Surrogate-model predictions for real and hypothetical materials:

When non-crystalline Al0.5Zr0.28Hf0.22O1.38N0.24 is calculated with ML-r²SCAN with HSE06's shift (remark: a learned potential made the glass; this method failed a lab check), the predicted optical band gap E_g from the Tauc plot is 4.25 eV. When amorphous Y58Al26Si16 oxynitride with 50% N is calculated with ML-r²SCAN with HSE06's shift (remark: a learned potential made the glass; this method failed a lab check), the predicted optical band gap E_g from the Tauc plot is 3.71 eV. When non-crystalline SiO2-doped Nb2O5 (24.6 mol% SiO2) is calculated with ML-r²SCAN with HSE06's shift (remark: a learned potential made the glass; this method failed a lab check), the predicted optical band gap E_g from the Tauc plot is 4.22 eV. We ran ML-r²SCAN with HSE06's shift on non-crystalline ZrO2-HfO2-Sc2O3-Ta2O5 (27.3 mol% HfO2, 8 mol% Sc2O3 and 5.7 mol% Ta2O5, balance ZrO2) (remark: a learned potential made the glass; this method failed a lab check) and found that its predicted optical band gap E_g from the Tauc plot is 5.03 eV.